Machine-learning estimates, not calculations

Q: What does estimated r²SCAN+rVV10 give for titanium dioxide (101) [P42/mnm] deposited on Cu2CdSiSe4(110)?
A: The work of separation is 0.31 J/m².

Task: estimate the estimated r²SCAN+rVV10 result for P-6m2 WN(10-12) on F-43m ZnSe(100) (remark: this method failed a lab check: work of separation).
Answer: work of separation 2.44 J/m²

Q: What does estimated r²SCAN+rVV10 give for Hf(0001) on Bi2O3(−101) (bismite structure) (remark: this method failed a lab check: a work of adhesion's change between two substrates)?
A: The work of separation is 3.01 J/m².

Task: estimate the estimated r²SCAN+rVV10 result for P63/mmc Co(0001) on I41md NbAs(001).
Answer: work of separation 4.39 J/m²

Task: estimate the estimated r²SCAN+rVV10 result for R-3c Ga2O3(0001) on Pnma ThS2(001).
Answer: work of separation 1.45 J/m²

Task: estimate the estimated r²SCAN+rVV10 result for lutetium titanate (100) deposited on zinc thioaluminate (100).
Answer: work of separation 1.51 J/m²

Task: estimate the estimated r²SCAN+rVV10 result for P4/mcc TaTe4(100) on Fm-3m PbTe(110) (remark: this method failed a lab check: work of separation).
Answer: work of separation 0.45 J/m²

Q: What does estimated r²SCAN+rVV10 give for molybdenum disilicide (101) deposited on BaMg2Sb2(0001) (remark: this method failed a lab check: work of separation)?
A: The work of separation is 1.45 J/m².

Task: estimate the estimated r²SCAN+rVV10 result for Pt2Ge3(100) deposited on lithium(110).
Answer: work of separation 2.38 J/m²

Task: estimate the estimated r²SCAN+rVV10 result for Y3Ge4(001) deposited on ScRh3(100).
Answer: work of separation 3.85 J/m²

Q: What does estimated r²SCAN+rVV10 give for copper dialuminide (101) deposited on hafnium digermanide (010)?
A: The work of separation is 2.33 J/m².

Q: What does estimated r²SCAN+rVV10 give for V2GaC(0001) deposited on barium stannate (100) (remark: this method failed a lab check: work of separation)?
A: The work of separation is 3.56 J/m².

Task: estimate the estimated r²SCAN+rVV10 result for ScPt(110) deposited on dicalcium silicide (100) (remark: this method failed a lab check: work of separation).
Answer: work of separation 1.39 J/m²

Q: What does estimated r²SCAN+rVV10 give for barium stannate (100) deposited on KDyS2(10-14)?
A: The work of separation is 1.83 J/m².

Q: What does estimated r²SCAN+rVV10 give for Pm-3m MgPd(100) on P-3m1 Ta2C(01-11)?
A: The work of separation is 3.37 J/m².

Q: What does estimated r²SCAN+rVV10 give for pentatantalum trisilicide (211) deposited on rhombohedral indium monoselenide (0001) (remark: this method failed a lab check: work of separation)?
A: The work of separation is 1.11 J/m².